Output of a DFT surrogate for known or invented materials (not first-principles results).

ML-DFT-r2SCAN gives PtPdCoZn (space group I-4m2, No. 119) an estimated electronic band gap E_g with SOC included of 0.00 eV.
ML-DFT-r2SCAN predicts that TeZnNi2P4 (space group I-4, No. 82) has a cell volume per atom of 17.1 Å^3/atom.
ML-DFT-r2SCAN predicts that Sn8Tc2ZrMg2Y (space group I4/mcm, No. 140) has a colour parameter L* of 77.7.
ML-DFT-r2SCAN gives Sr4RbSi4N8F (space group P4nc, No. 104) an effective d_33 along the optimum direction of 0.4 pC/N.